Estimated by a model fitted to DFT

{"formula": "P63/mmc Nb2AlC(0001)/Cmc21 Bi2GeO5(100) stack", "xc": "ML-predicted r²SCAN+rVV10", "remark": "this method failed a lab check: work of separation", "work of separation W_sep [J m-2]": 4}
{"formula": "Fm-3m TiN(100)/Pm-3m NdCd(100) stack", "xc": "ML-predicted r²SCAN+rVV10", "work of separation W_sep [J m-2]": 1.63}